# Properties predicted by machine learning for known or invented materials

With ML-DFT-r2SCAN, we obtain for CdNi on amorphous HfSiO4 with 7 O/nm² between them (remark: a learned potential made the glass) an unrelaxed interfacial separation energy per unit area of 1.9 J/m2.
With ML-DFT-r2SCAN, we obtain for largely disordered HfW on top of a-Al2O3 (remark: a learned potential made the glass) an unrelaxed interfacial separation energy per unit area of 4.2 J/m2.
With ML-DFT-r2SCAN, we obtain for Fe3Mg on top of a-HfSiO4, with 4.5 O/nm² at the interface (remark: a learned potential made the glass) an unrelaxed interfacial separation energy per unit area of 2.0 J/m2.
Calculations on Al3Ag on amorphous Al2O3 with ML-DFT-r2SCAN (remark: a learned potential made the glass) yield an unrelaxed interfacial separation energy per unit area of 1.5 J/m2.
Calculations on crystalline NbTaN2 on top of a-ZrO2, with 2 O/nm² at the interface with ML-DFT-r2SCAN (remark: a learned potential made the glass) yield an unrelaxed interfacial separation energy per unit area of 4.1 J/m2.
With ML-DFT-r2SCAN, we obtain for crystalline Y3Ta on top of a-HfO2, with 2 O/nm² at the interface (remark: a learned potential made the glass) an unrelaxed interfacial separation energy per unit area of 4.1 J/m2.
Calculations on crystalline Ta3SrN4 on top of a-Al2O3 with ML-DFT-r2SCAN (remark: a learned potential made the glass) yield an unrelaxed interfacial separation energy per unit area of 1.5 J/m2.
With ML-DFT-r2SCAN, we obtain for Hf3Mo on top of a-Al2O3 (remark: a learned potential made the glass) an unrelaxed interfacial separation energy per unit area of 3.7 J/m2.
Calculations on crystalline Ti3Ir on top of a-ZrO2 with ML-DFT-r2SCAN (remark: a learned potential made the glass) yield an unrelaxed interfacial separation energy per unit area of 4.7 J/m2.
Calculations on crystalline Mo3Pd on top of a-ZrO2, with 4.5 O/nm² at the interface with ML-DFT-r2SCAN (remark: a learned potential made the glass) yield an unrelaxed interfacial separation energy per unit area of 2.9 J/m2.
With ML-DFT-r2SCAN, we obtain for crystalline SbTi on top of a-ZrO2 (remark: a learned potential made the glass) an unrelaxed interfacial separation energy per unit area of 1.8 J/m2.
With ML-DFT-r2SCAN, we obtain for PtZn on amorphous Al2O3 with 2 O/nm² between them (remark: a learned potential made the glass) an unrelaxed interfacial separation energy per unit area of 2.2 J/m2.